Learned estimates of DFT results for possibly hypothetical materials (not simulated directly)

ML-vdW-DF-cx gives Sr3CaBi2O9 [P-1] an estimated Eg of 1.16 eV. ML-r2SCAN gives trigonal Tl10O10TeGe4 [P-3m1] an estimated Eg of 1.07 eV. ML-r2SCAN gives Ti6Cu5Al [C2/c] an estimated Eg of 0.00 eV. ML-r2SCAN gives trigonal Pr3In4Pt2Au [P-3] (remark: 4f levels left out) an estimated Eg of 0.00 eV.